# ML estimates for possibly hypothetical materials

ML-r2SCAN gives Bi3Cu2Sb3O14 in R-3m an E_coh (SOC) of 4.00 eV per atom.
ML-r2SCAN gives BaGe2 in P2_1/c an E_coh (SOC) of 3.78 eV per atom.
ML-r²SCAN+rVV10 predicts that AuSBr in Pnma has an E_coh (SOC) of 2.96 eV per atom.
ML-r2SCAN gives GdTiBSb in P-3m1 an E_coh (SOC) of 4.99 eV per atom.
ML-r²SCAN+rVV10 predicts that Ag2BiSbSe4 in I-4m2 has an E_coh (SOC) of 2.88 eV per atom.
ML-r2SCAN predicts that SrCo2Sb2 in I4/mmm has an E_coh (SOC) of 3.57 eV per atom.
ML-r2SCAN predicts that Hf6NbBi2 in P4/mbm has an E_coh (SOC) of 5.18 eV per atom.
ML-r²SCAN+rVV10 predicts that La4Zn3Te8 in Pbam has an E_coh (SOC) of 3.97 eV per atom.
ML-r2SCAN predicts that Ag2TiSeO6 in R3 has an E_coh (SOC) of 4.23 eV per atom.
ML-r2SCAN gives Y2O2(SO4) in C2/c an E_coh (SOC) of 6.22 eV per atom.
ML-r2SCAN predicts that Mg2In9Sn in P4/mmm has an E_coh (SOC) of 2.21 eV per atom.
ML-r2SCAN predicts that HfTi6Al6 in Immm has an E_coh (SOC) of 4.67 eV per atom.